Estimated by a model fitted to DFT

Crystal	Method	Remark	Work of separation [J/m²]
rhombohedral antimony telluride (0001) on an orthorhombic Y3TaO7(110) substrate	estimated r²SCAN+rVV10	-	0.4
TiN(001) on TiSi2(010) (C49 structure)	estimated r²SCAN+rVV10	this method has passed no lab check, and failed one on pairs that react	2
I4/mcm Pt3Ge(112) on Fd-3m Ge(110)	estimated r²SCAN+rVV10	this method failed a lab check: work of separation	2.5
orthorhombic Ru5Si3(100) on a tetragonal Ag2BaGeS4(110) substrate	estimated r²SCAN+rVV10	this method failed a lab check: work of separation	2